Ag3 Ca4 Co1 [Pm, No. 6]
functional: ML-r2SCAN
negative ratio of transverse to axial strain: 0.30

Cu1 F6 Sr2 [Cmce, No. 64]
functional: ML-PBE0
net magnetization: 0.10 μB per atom

In1 Rh1 Ti1 [F4̄3m, No. 216]
functional: ML-HSE06
electronic polarizability αe: 12 Å³ per formula unit

Bi1 O6 Sr3 [Pm3̄m, No. 221]
functional: ML-r2SCAN
Fermi-surface rms average of vF: 1.2 ×10⁵ m/s

As4 Li1 [P4₁2₁2, No. 92], at 300 K
functional: ML-r2SCAN
median τ of heat-carrying phonons: 13 ps

Mg2In2Se3S2 [P-3m1]
functional: ML-r2SCAN+rVV10
maximum phonon gap width Δω_max: 34 cm⁻¹

Al2 Ga3 Mn1 Ti3 [Immm, No. 71]
functional: ML-r2SCAN
TCW: 15 K

Ca2 Ta7 Zn1 [P4̄m2, No. 115]
functional: ML-r2SCAN
ρ·λ: 16 ×10⁻¹⁶ Ω m²

Ba5Sn2As6 [Pbam]
functional: ML-r2SCAN with spin–orbit coupling
valence-band linear Rashba/Dresselhaus spin-splitting coefficient: 0.000 eV Å

Al2 Ni3 Pd1 Ti2 [Fm3̄m, No. 225]
functional: ML-r2SCAN
maximum phonon gap width Δω_max: 23 cm⁻¹

Mn1 Ni12 Sb3 [Pmm2, No. 25]
functional: ML-r2SCAN
ρ_calc: 10 g/cc

Al2 O12 Te3 [R3̄, No. 148]
functional: ML-r2SCAN
predicted band gap volume deformation potential: -6.0 eV

Ag3 In3 Ir3 Po2 Rh3 Sc3 [P6̄m2, No. 187]
functional: ML-r2SCAN
figure of merit ρλ along the optimal transport axis: 18 ×10⁻¹⁶ Ω m²

SrPdAl2 [Cmcm]
functional: ML-r2SCAN
mean interband ε″ (800–2500 nm): 30

InGaAs (In content 56.25%)/Zn₀.₅Mg₀.₅Se₀.₄₃₇₅Te₀.₅₆₂₅ (substrate: InP(001))
functional: ML-HSE06 with spin–orbit coupling
predicted energy gap of In₀.₅₆₂₅Ga₀.₄₃₇₅As: 0.6 eV

As2 Li1 Sb1 [I4/mcm, No. 140]
functional: ML-r2SCAN+rVV10
phonon zero-point energy EZP: 30 meV per atom